Surrogate-model predictions

Ti6O(0001)/CaSb2O6(11-20) interface by ML-predicted r²SCAN+rVV10 (remark: this method failed a lab check: work of separation) => work of separation 5.85 J/m²
HfGe2(010)/LaCd(100) interface by ML-predicted r²SCAN+rVV10 => work of separation 3.13 J/m²
GdNbO4(22-1)/MgAl2Se4(0001) interface by ML-predicted r²SCAN+rVV10 => work of separation 0.46 J/m²
ErMg(111)/rhombohedral InSe(0001) interface by ML-predicted r²SCAN+rVV10 (remark: this method failed a lab check: work of separation) => work of separation 2.43 J/m²